Formula & Method & Remark & Result \\
\hline
In$_{0.375}$Al$_{0.4375}$Ga$_{0.1875}$As$_{0.5625}$Sb$_{0.4375}$/InAlAs (6.25% In) heterojunction, pseudomorphic on AlP$_{0.1875}$Sb$_{0.8125}$(110) & ML-HSE06 + SOC & this method failed a lab check & barrier height for holes going from In$_{0.375}$Al$_{0.4375}$Ga$_{0.1875}$As$_{0.5625}$Sb$_{0.4375}$ to In$_{0.0625}$Al$_{0.9375}$As 0.43 eV \\
MoTe$_{2}$ monolayer supported on PtTe$_{2}$ & ML-r2SCAN+rVV10 & - & rigid work of separation 0.28 J/m2 \\